formula & space group & case & functional & E$_{mig}$ [eV] \\
\hline
BaDyCuTe$_3$ & Cmcm, No. 63 & Cu vacancy hopping, ion charge: 1, path: the easiest & ML-HSE06 on a learned potential's paths & 1.4 \\
La$_2$MnO$_4$ & I4$_1$/acd, No. 142 & La vacancy hopping, ion charge: 2, path: the easiest & ML-HSE06 on a learned potential's paths & 2.1 \\
SrCo$_4$O$_7$ & C2/c, No. 15 & Sr interstitial migration, ion charge: 2, path: the easiest & ML-r2SCAN on a learned potential's paths & 0.8 \\
Al3Sn & Cmcm & Al migration by the interstitial mechanism, path: the easiest & ML-r2SCAN on a learned potential's paths & 0.2 \\
monazite SmPO$_4$ & - & P vacancy hopping, ion charge: 2, path: the easiest & ML-r2SCAN on a learned potential's paths & 2.2 \\
KMnPO4 & P1 & P migration by the interstitial mechanism, charge: 1, path: the easiest & ML-HSE06 on a learned potential's paths & 1.0 \\
ScAl4N5 & P63mc & Al migration by the interstitial mechanism, charge: 2, path: the easiest & ML-r2SCAN on a learned potential's paths & 1.2 \\
Mg3Al2 & P4132 & Mg migration by the interstitial mechanism, path: the easiest & ML-r2SCAN on a learned potential's paths & 0.1 \\